| formula | space group | case | method | remark | result |
|---|---|---|---|---|---|
| film of trigonal PtTe2(0001) on orthorhombic RuB2(001), fit 3 | - | - | ML-r²SCAN+rVV10 | this method failed a lab check | work of separation per unit area 1.59 J m⁻² |
| Zn2HgCrO6 | I4/m | - | ML-r²SCANh | - | ε∞ 5.21 |
| 1L phosphorene/Pd(111) interface | - | - | ML-r²SCAN+rVV10 | - | rigid work of separation 2.81 J m⁻² |
| non-crystalline Ta2O5-doped Ga2O3 (9 mol% Ta2O5) | - | - | ML-DFT-r2SCAN | a learned potential made the glass | E_form -2.33 eV atom⁻¹ |
| non-crystalline ZrO2-Al2O3-WO3 (20.5 mol% WO3 and 13.6 mol% Al2O3, balance ZrO2) | - | - | ML-r²SCAN+rVV10 | a learned potential made the glass | density (d) 5.36 g cm⁻³ |
| film of cubic LiBr(100) on cubic PbSe(100), fit 3 | - | - | ML-r²SCAN+rVV10 | this method failed a lab check | work of separation per unit area 0.33 J m⁻² |
| orthorhombic La2Ir2Cu | Immm, no. 71 | - | ML-DFT-r2SCAN | - | electrical resistivity at 300 K 48 μΩ·cm |
| monoclinic HfTeO5 | P21/c, no. 14 | - | ML-DFT-r2SCAN | - | bulk modulus K 150 GPa |
| monoclinic NbAs2(10-1)/cubic GeTe(100) contact | - | - | ML-r²SCAN+rVV10 with HSE06 band edges | this method failed a lab check | n-type SBH 0.55 eV |
| LiRh(CO3)2 | R-3 | - | ML-DFT-r2SCAN | - | εs 7.9 |
| LaSbON2 | P-1 | (1-20) surface | ML-r²SCAN+rVV10 | - | surface energy 0.99 J m⁻² |
| K4BN2Cl | P21/c | (11-2) surface | ML-r²SCAN+D4 | - | E_vac − E_VBM 1.98 eV |